Estimates, from a fitted model

# ML-estimated Debye characteristic temperature [kelvin]; ML-estimated linear coefficient of thermal expansion [10⁻⁶/K]; ML-estimated thermal conductivity [W/(m K)]
SrAl0.83Ga0.17Ge | 270 15.2 11
NiAg2Se2 | 170 17.6 2.5
La2PdRh7 | 290 9.8 22
CoSiMo | 540 8.5 9
CsSi2 | 210 22.2 1.5
Ta4Te16Pt3 | 160 12.9 7.2
CeGa4Co | 320 14.3 11
Re0.38Mo0.62 | 370 6.8 22
BaO2As2 | 250 16.9 2.0
PrSi2W2C | 370 7.9 15
Cr0.9Mn0.1CoRh | 450 11.8 24
SnYbAs | 220 14.4 11
Li2AgAs | 300 24.1 2.3
RbCuBSe3 | 180 24.9 1.0
Ba0.89Ir3.6Ru0.4P12 | 410 7.1 7.0
V0.12Ta0.88 | 250 7.2 33
Cu13Mn | 330 16.5 100
Zn2InH2Cl3O3 | 260 15.9 1.8
Zr5Si2.84Rh0.16 | 410 9.2 15
RhScO5 | 400 10.5 4.8
Al2Mg3Si3S12 | 410 10.3 1.7
In0.2B0.8AlSb2 | 310 5.6 7.9
CeTePt2 | 180 11.8 9
BaMg2P9N17 | 700 6.2 8
NbTaNVZr | 360 6.6 19
NiCaC | 390 10.9 11
LaCu0.3Li0.1Te2 | 200 13.7 0.79
Nb2As4.3S0.7 | 400 9.2 5.7
I15Ir2S15 | 120 28.5 1.2
BiSmSSeO | 220 13.5 1.2
Fe2CsPF4 | 260 20.4 1.4
ZrAl4As2Ir | 350 9.7 10